Wherever a method is named below, the value is a machine-learned estimate of what it would give, not a calculation or measurement. Some random noise has been added.

Evaluating the work of separation (relaxed separated slabs minus the joined interface, per unit area, with the impurity on its preferred side) for Sb(0001)/X1 oxyorthosilicate-type La₂SiO₅(100) with 10.5 atoms/nm² of C between film and substrate (remark: not checked against measurements) with ML-estimated r²SCAN gives 0.3 J m⁻².
Modelling a vacancy decorated with four P on adjacent substitutional sites in diamond cubic Si (Fd-3m, #227) after capturing an interstitial Mo atom with ML-estimated HSE, one finds that the sequential binding energy (energy with which the preformed neutral cluster holds one further neutral interstitial) is 2.13 eV.
With ML-estimated r²SCAN+rVV10, the interfacial work of separation for the Ru(0001)-on-HfO₂(111) (baddeleyite type) interface carrying N at a coverage of 0.12 ML (remark: this method failed a lab check: a work of adhesion's change between two substrates) is 1.19 J m⁻².
Property: interfacial work of separation; system: Tl(0001) on TaN-terminated ε-Fe2N-type Ta₂N(112̄1) with 0.90 ML of Cl between them (remark: not checked against measurements); ML-estimated r²SCAN value: 0.33 J m⁻².
The ML-estimated HSE Eb (positive means attraction) for neutral pair from neutral constituents for the Be–Br complex (Be_Sn–Br_O) in rutile tin dioxide (P4_2/mnm) is 4.8 eV.
ML-estimated r²SCAN predicts the work of separation (relaxed, with the impurity staying on whichever surface gives the lower energy) for Au(001) on rutile-type IrO₂(100) with 4.7e14 Ti atoms per square centimetre where the two meet (remark: not checked against measurements) to be about 0.9 J m⁻².
The ML-estimated HSE result for the binding energy (positive if they attract) (between neutral defects) of Oᵢ-B(Ge) in zinc blende SiGe (modeled as an ordered alloy) is 0.9 eV.
Modelling substitutional Si on the Ge site at the plane of contact between CoSi₂ and Ge(100) (remark: an idealized interface) with ML-estimated r²SCAN, one finds that the dopant segregation energy (positive if the dopant prefers the semiconductor interior to every interface site) is -0.27 eV.
This section concerns In(101) bonded to VSi-terminated A15-type V₃Si(001) with 1.17 ML of O in between (remark: this method has passed no lab check, and failed one on pairs that react), whose relaxed work of separation (impurity left on the energetically preferred surface) in ML-estimated r²SCAN+rVV10 is 0.8 J m⁻².
Within the ML-estimated r²SCAN+rVV10 approximation, the relaxed separation work (lower of the values for leaving the impurity on the film or on the substrate) for W(110) on Ta-terminated TaN(101̄2) (tungsten carbide type) with 5.8e14 S atoms per square centimetre trapped beneath the film (remark: this method has passed no lab check, and failed one on pairs that react) takes the value about 3.17 J m⁻².
We consider a F–Cd defect pair (F_{Si}–Cd_{Si}) in Si (silicon), for which the ML-estimated HSE binding energy (positive if they attract) (between neutral defects) is 2.7 eV.
As for an interface holding B at 0.17 monolayer coverage between TiN(001) and caesium chloride-type RuSi(110) (remark: not checked against measurements), the relaxed film-substrate work of separation with ML-estimated r²SCAN comes out at about 1.9 J m⁻².
We consider interstitial Ru adjacent to interstitial Li in TeZn, for which the ML-estimated HSE pair binding energy for neutral defects (> 0 is attractive) is 0.6 eV.
For a defect pair of a Na dopant on an Al site and a Fe interstitial defect in wurtzite AlN, the ML-estimated HSE E<sub>b</sub> (neutral pair from neutral constituents, positive means attraction) is 5.6 eV.
This section concerns the Ti(0001)/BaO-terminated cubic perovskite-type BaZrO₃(001) interface after the addition of H at a dose of 8.0e14 cm^-2 (remark: this method failed a lab check: a work of adhesion's change between two substrates), whose relaxed work of adhesion in ML-estimated r²SCAN+rVV10 is 1.2 J m⁻².
Our ML-estimated r²SCAN+rVV10 estimate of the relaxed work of adhesion for Ru(0001) bonded to litharge-type PbO(001) with S at a dose of 1.2e15 cm^-2 in between (remark: this method failed a lab check: a work of adhesion's change between two substrates) is 0.44 J m⁻².
